ML-DFT-r2SCAN gives TaSmO₄ (P1) a bulk modulus B of 160 GPa.

ML-HSE06+SOC gives the interface of In₀.₃₁₂₅Al₀.₃₁₂₅Ga₀.₃₇₅As₀.₄₃₇₅Sb₀.₅₆₂₅ with In₀.₅Al₀.₅As₀.₈₁₂₅P₀.₁₈₇₅, pseudomorphic on InP(110) (remark: this method failed a lab check) a band offset VBM(first layer) − VBM(second layer) of 0.81 eV.